Crystal	Space group	System	Method	Remark	Result
amorphous Hf<sub>0.6</sub>Tb<sub>0.4</sub>O<sub>1.8</sub>–GaN interface	-	-	ML-r²SCAN with hybrid band edges	a learned potential made the glass; this method failed a lab check; 4f levels left out	CBM of Hf<sub>0.6</sub>Tb<sub>0.4</sub>O<sub>1.8</sub> relative to GaN 1.74 eV
Ba<sub>3</sub>MgO	No. 42	-	ML-DFT-r2SCAN	-	predicted electronic band gap 0.00 eV
Zr<sub>3</sub>NbMg<sub>12</sub>	No. 99	-	ML-DFT-r2SCAN	-	plasma frequency 2.81 eV
AgIn(010) slab	No. 62	-	ML-RPBE	-	surface energy γ 0.39 J m⁻²
interface between Al(111) and Li<sub>2</sub>O(110)	-	-	ML-r²SCAN+rVV10 with HSE06 band edges	-	n-type barrier height 2.56 eV
Zr<sub>2</sub>Cu deposited on ZnTe(110)	-	-	ML-DFT-r2SCAN	-	specific interfacial energy 0.02 J m⁻²
AuPF6	Ia-3	-	ML-DFT-r2SCAN	-	predicted electronic band gap 2.34 eV
SrCaHoBiO<sub>6</sub>	No. 7	-	ML-r²SCAN+rVV10	-	lattice contribution to the thermal conductivity at 300 K (directional average, single isotope per element, r2SCAN + BTE) 2.76 W m⁻¹ K⁻¹
NaTl<sub>5</sub>I<sub>6</sub>	No. 12	-	ML-DFT-HSE06	-	predicted electronic band gap 2.88 eV
amorphous Mg81Nb19 oxide	-	-	ML-r²SCAN+rVV10	a learned potential made the glass	energy of formation from the elements -2.91 eV atom⁻¹
Hf3Pd on amorphous SiO2	-	-	ML-DFT-r2SCAN	a learned potential made the glass; this method failed a lab check	Φ<sub>m</sub>,eff 3.78 eV
Cr3Cd4Ge2Bi21Cl48	P-1	(100) surface, from the bulk band edges	ML-DFT-HSE06	-	ionisation energy 5.63 eV
ScRhW3O12	R-3	-	ML-DFT-r2SCAN	-	predicted electronic band gap 2.41 eV
interface between Ag(001) and Al-terminated LiAlO<sub>2</sub>(101)	-	-	ML-r²SCAN+rVV10	this method failed a lab check	work of separation W<sub>sep</sub> 0.97 J m⁻²
ScRh	Pm-3m	Rh and Sc on each other's sites, charge: 0	ML-DFT-r2SCAN	-	energy required to interchange two atoms on nearby lattice sites 4.14 eV
Li<sub>3</sub>SnF<sub>7</sub>	No. 8	-	ML-DFT-r2SCAN	-	total (electronic + ionic) dielectric constant 5.66